Estimated by a model fitted to DFT

1. hexagonal LaSeF(10-14) with an orthorhombic RuB2(110) overlayer: surrogate r2SCAN+rVV10 (remark: this method failed a lab check: work of separation) work of separation 1.3 J m⁻²
2. pyrochlore Bi2Ir2O7(111) with a rhombohedral Bi3Se4(0001) overlayer: surrogate r2SCAN+rVV10 work of separation 1 J m⁻²